Learned estimates of DFT results for possibly hypothetical materials:

Calculations on K3SnTe7As5 (Pnnm, orthorhombic) with ML-r2SCAN+rVV10 yield an elastic tensor component C11 of 32 GPa.
Calculations on CaSbVO6 (P-31c, trigonal) with ML-r2SCAN meta-GGA yield an elastic tensor component C11 of 261 GPa.
With ML-r2SCAN meta-GGA, we obtain for Ca8Pt2Au (Cm, monoclinic) an elastic tensor component C11 of 46 GPa.
With ML-r2SCAN meta-GGA, we obtain for VNi4Pt4 (P1) an elastic tensor component C11 of 355 GPa.
With ML-r2SCAN meta-GGA, we obtain for LaGa4Co7SiGe3 (P3m1, trigonal) an elastic tensor component C11 of 258 GPa.
With ML-r2SCAN meta-GGA, we obtain for NdOs2Si2 (I4/mmm, tetragonal) an elastic tensor component C11 of 305 GPa.
Calculations on Th2MgCoSn (P4/mmm, tetragonal) with ML-r2SCAN meta-GGA yield an elastic tensor component C11 of 133 GPa.
Calculations on Ca2Mg3In (Fmmm, orthorhombic) with ML-r2SCAN meta-GGA yield an elastic tensor component C11 of 61 GPa.